Machine-learning estimates, not calculations

{"formula": "ZrO2", "sg": "P21/c", "case": "C migration by the interstitial mechanism, monoclinic, charge +2", "xc": "ML-estimated HSE06", "migration barrier [eV]": 1.37}
{"formula": "TiO2 (titanium dioxide)", "sg": "P42/mnm", "case": "Ta diffusing interstitially, rutile, charge state +5", "xc": "ML-r2SCAN", "migration barrier [eV]": 1.29}
{"formula": "GaAs (gallium arsenide)", "sg": "F-43m", "case": "Mn diffusing interstitially, zinc-blende, charge state +3", "xc": "ML-estimated HSE06", "migration barrier [eV]": 0.87}
{"formula": "AlAs (aluminum arsenide)", "sg": "F-43m", "case": "Ni diffusing interstitially, zinc-blende, charge state +2", "xc": "surrogate r2SCAN", "migration barrier [eV]": 0.78}
{"formula": "Y2O3 (yttrium oxide)", "sg": "Ia-3", "case": "Ti diffusing interstitially, bixbyite, charge state +3", "xc": "surrogate r2SCAN", "migration barrier [eV]": 1.8}
{"formula": "HfSiO4 (hafnium silicate)", "sg": "I41/amd", "case": "Bi diffusing interstitially, zircon-type, charge state -1", "xc": "surrogate r2SCAN", "migration barrier [eV]": 0.47}
{"formula": "BeO (beryllium oxide)", "sg": "P63mc", "case": "Cr diffusing interstitially, wurtzite, charge state +1", "xc": "ML-estimated HSE06", "migration barrier [eV]": 1.74}
{"formula": "SiC (silicon carbide)", "sg": "P63mc", "case": "Zr diffusing interstitially, 4H, charge state +2", "xc": "surrogate HSE06", "migration barrier [eV]": 2.14}
{"formula": "Cu2O", "sg": "Pn-3m", "case": "In migration by the interstitial mechanism, cuprite, charge +1", "xc": "ML-predicted r2SCAN", "migration barrier [eV]": 0.48}
{"formula": "ZnS (zinc sulfide)", "sg": "F-43m", "case": "F diffusing interstitially, zinc-blende, charge state +1", "xc": "surrogate r2SCAN", "migration barrier [eV]": 1.24}
{"formula": "GaSb (gallium antimonide)", "sg": "F-43m", "case": "Co diffusing interstitially, zinc-blende, charge state +2", "xc": "surrogate r2SCAN", "migration barrier [eV]": 0.48}
{"formula": "Sc2O3", "sg": "Ia-3", "case": "Mn migration by the vacancy mechanism, bixbyite, on Sc's site, paired with a vacancy of Sc, charge -3", "xc": "ML-estimated r2SCAN", "migration barrier [eV]": 2.35}
{"formula": "InP", "sg": "F-43m", "case": "Mo migration by the interstitial mechanism, zinc-blende, charge +4", "xc": "ML-estimated r2SCAN", "migration barrier [eV]": 1.76}
{"formula": "GeO2 (germanium dioxide)", "sg": "P3121", "case": "Ba diffusing interstitially, α-quartz, charge state +2", "xc": "ML-predicted r2SCAN", "migration barrier [eV]": 0.44}
{"formula": "LiTaO3 (lithium tantalate)", "sg": "R3c", "case": "Si diffusing interstitially, rhombohedral, charge state 0", "xc": "ML-estimated r2SCAN", "migration barrier [eV]": 1.02}
{"formula": "Al2O3 (alumina)", "sg": "C2/m", "case": "vacancy-assisted diffusion of substitutional Fe on Al sites, θ-phase, charge state -4", "xc": "ML-r2SCAN", "migration barrier [eV]": 2.42}
{"formula": "ZrSiO4 (zirconium silicate)", "sg": "I41/amd", "case": "S diffusing interstitially, zircon-type, charge state 0", "xc": "ML-estimated r2SCAN", "migration barrier [eV]": 0.48}
{"formula": "HfO2 (hafnium oxide)", "sg": "Pca21", "case": "vacancy-assisted diffusion of substitutional N on O sites, polar orthorhombic, charge state 0", "xc": "ML-r2SCAN", "migration barrier [eV]": 2.04}
{"formula": "ZnO (zinc oxide)", "sg": "P63mc", "case": "Ni diffusing interstitially, wurtzite, charge state +1", "xc": "surrogate HSE06", "migration barrier [eV]": 0.43}
{"formula": "C", "sg": "Fd-3m", "case": "Mn migration by the interstitial mechanism, diamond-cubic, charge +2", "xc": "ML-estimated r2SCAN", "migration barrier [eV]": 1.99}
{"formula": "GaN", "sg": "P63mc", "case": "Co migration by the interstitial mechanism, wurtzite, charge +3", "xc": "ML-estimated r2SCAN", "migration barrier [eV]": 2.14}
{"formula": "Ge (germanium)", "sg": "Fd-3m", "case": "Mn diffusing interstitially, diamond-cubic, charge state 0", "xc": "ML-predicted r2SCAN", "migration barrier [eV]": 0.33}
{"formula": "CdTe (cadmium telluride)", "sg": "F-43m", "case": "Br diffusing interstitially, zinc-blende, charge state -1", "xc": "estimated HSE06", "migration barrier [eV]": 0.83}
{"formula": "Al (aluminum)", "sg": "Fm-3m", "case": "vacancy-assisted diffusion of substitutional Ti on Al sites, fcc", "xc": "estimated r2SCAN", "migration barrier [eV]": 1.57}
{"formula": "BAs (boron arsenide)", "sg": "F-43m", "case": "H diffusing interstitially, zinc-blende, charge state +1", "xc": "surrogate HSE06", "migration barrier [eV]": 0.71}
{"formula": "YOF", "sg": "R-3m", "case": "Ti migration by the vacancy mechanism, rhombohedral, on Y's site, paired with a vacancy of Y, charge -2", "xc": "ML-r2SCAN", "migration barrier [eV]": 3.08}
{"formula": "HfZrO4 (HZO)", "sg": "Pc", "case": "Sc diffusing interstitially, ordered ferroelectric, charge state +3", "xc": "ML-predicted r2SCAN", "migration barrier [eV]": 2.37}
{"formula": "Si2N2O (disilicon dinitride oxide)", "sg": "Cmc21", "case": "Ag diffusing interstitially, orthorhombic, charge state +2", "xc": "ML-estimated r2SCAN", "migration barrier [eV]": 0.43}
{"formula": "Si (silicon)", "sg": "Fd-3m", "case": "vacancy-assisted diffusion of substitutional Zr on Si sites, diamond-cubic, charge state 0", "xc": "ML-estimated r2SCAN", "migration barrier [eV]": 2.35}
{"formula": "NiSi2 (nickel disilicide)", "sg": "Fm-3m", "case": "vacancy-assisted diffusion of substitutional Sc on Ni sites, fluorite-type", "xc": "ML-r2SCAN", "migration barrier [eV]": 3.23}
{"formula": "In2O3 (indium oxide)", "sg": "Ia-3", "case": "P diffusing interstitially, bixbyite, charge state +3", "xc": "ML-predicted HSE06", "migration barrier [eV]": 1.51}
{"formula": "ZnTe (zinc telluride)", "sg": "F-43m", "case": "Br diffusing interstitially, zinc-blende, charge state +1", "xc": "ML-predicted r2SCAN", "migration barrier [eV]": 0.67}